Estimated by a model fitted to DFT

[ML-estimated DFT-r2SCAN] diamond-cubic germanium, migration of the Cu_{Ge}–V_{Ge} pair, q = +2: migration barrier = 0.86 eV
[ML-estimated DFT-HSE06] hexagonal gallium(III) nitride, nickel–niobium defect pair (Ni_{i}–Nb_{Ga}): pair binding energy (neutral defects, isolated defects minus complex) = 0.54 eV
[estimated DFT-r2SCAN] CoSi2 (space group Fm-3m), Al migration by the vacancy mechanism, fluorite-type, on Si's site, paired with a vacancy of Si: migration barrier = 2.01 eV
[surrogate DFT-r2SCAN] garnet Y3Al5O12, zirconium hopping between interstitial positions, q = +4: migration barrier = 1.73 eV
[ML-predicted DFT-HSE06] beta-trisilicon tetranitride, yttrium–boron defect pair (Y_{Si}–B_{Si}): pair binding energy (EF at the VBM, isolated defects minus complex) = 1.33 eV
[ML-DFT-HSE06] sinoite (disilicon dinitride oxide), oxygen–niobium defect pair (O_{N}–Nb_{Si}) (remark: shallow levels aren't counted): E(0/+1) - E_VBM = 2.87 eV
[surrogate DFT-HSE06] zinc-blende InP (space group F-43m), B on In's site next to Ga on P's site: pair binding energy (EF at the CBM, isolated defects minus complex) = 0.35 eV
[ML-predicted DFT-r2SCAN] 4H-carborundum, migration of the Ru_{Si}–V_{Si} pair, q = 0: migration barrier = 4.78 eV